Output of a DFT surrogate for real and hypothetical materials

1. CH6IN2NaO2 (Pmn21): ML-r²SCAN Eg (r2SCAN, no SOC) 4.7 eV
2. RbSrBrF2 (Cmcm, orthorhombic): ML-r²SCAN Eg (r2SCAN, no SOC) 5.3 eV
3. Bi5Pd2Ge3Sb5O30 (C2, monoclinic): ML-r²SCAN Eg (r2SCAN, no SOC) 1.7 eV
4. Fr3BiCl6 (P42/m): ML-r²SCAN Eg (r2SCAN, no SOC) 4.2 eV
5. Ge18H6Mg3O12 (R-3, rhombohedral): ML-r²SCAN Eg (r2SCAN, no SOC) 1.7 eV
6. K2ScH6 (C2/m, monoclinic): ML-r²SCAN Eg (r2SCAN, no SOC) 0.7 eV
7. Cs3OsH7 (Fmm2, orthorhombic): ML-r²SCAN Eg (r2SCAN, no SOC) 2.5 eV
8. AgMg2AlTe4 (I-42m): ML-r²SCAN Eg (r2SCAN, no SOC) 2.3 eV